Within ML-r²SCAN, a-Co0.66Zr0.04B0.23P0.07 (remark: a learned potential made the glass) is found to have a formation energy of -0.1 eV/atom.
melt-quenched amorphous silicon barium oxynitride (Ba/(Si+Ba) = 0.15, N/(N+O) = 0.51) was studied in ML-r2SCAN+rVV10 (remark: a learned potential made the glass), where its formation energy equals -2.0 eV/atom.
Within ML-r2SCAN+rVV10, amorphous Si39W28H26O7 at 2.116 g/cm³ (remark: a learned potential made the glass) is found to have a formation energy of -0.1 eV/atom.
Within ML-r²SCAN, a-W0.69Fe0.22Si0.09 (remark: a learned potential made the glass) is found to have a formation energy of 0.3 eV/atom.
amorphous Co42Fe27Zr20Nb11 was studied in ML-r²SCAN (remark: a learned potential made the glass), where its formation energy equals 0.0 eV/atom.
melt-quenched amorphous silicon aluminum calcium oxynitride (Al/(Si+Al+Ca) = 0.28, Ca/(Si+Al+Ca) = 0.08, N/(N+O) = 0.12) was studied in ML-r2SCAN+rVV10 (remark: a learned potential made the glass), where its formation energy equals -2.8 eV/atom.
amorphous Ba71C29 at 2.525 g/cm³ was studied in ML-r2SCAN+rVV10 (remark: a learned potential made the glass), where its formation energy equals 0.0 eV/atom.
Within ML-r2SCAN+rVV10, melt-quenched amorphous In0.53Sn0.23Ga0.13Al0.11O1.61 (remark: a learned potential made the glass) is found to have a formation energy of -1.9 eV/atom.
Within ML-r2SCAN+rVV10, amorphous In57Al43 oxynitride with 48% N (remark: a learned potential made the glass) is found to have a formation energy of -1.6 eV/atom.
Within ML-r2SCAN+rVV10, amorphous La51Y34Hf9Si6 oxide (remark: a learned potential made the glass) is found to have a formation energy of -3.7 eV/atom.
Within ML-r2SCAN+rVV10, melt-quenched amorphous B0.66Al0.24Si0.1O1.55 (remark: a learned potential made the glass) is found to have a formation energy of -2.7 eV/atom.
melt-quenched amorphous Si0.67Ti0.33O2 was studied in ML-r2SCAN+rVV10 (remark: a learned potential made the glass), where its formation energy equals -3.0 eV/atom.
melt-quenched amorphous Ge0.34In0.31Al0.2Y0.15O1.67 was studied in ML-r2SCAN+rVV10 (remark: a learned potential made the glass), where its formation energy equals -2.3 eV/atom.
Within ML-r2SCAN+rVV10, melt-quenched amorphous Si0.47Ba0.27Li0.26O1.34 (remark: a learned potential made the glass) is found to have a formation energy of -3.0 eV/atom.
Within ML-r2SCAN+rVV10, melt-quenched amorphous Sn0.7In0.22Al0.08O1.85 (remark: a learned potential made the glass) is found to have a formation energy of -1.8 eV/atom.
melt-quenched amorphous Zn0.48Ga0.23Al0.15Zr0.14O1.33 was studied in ML-r2SCAN+rVV10 (remark: a learned potential made the glass), where its formation energy equals -2.3 eV/atom.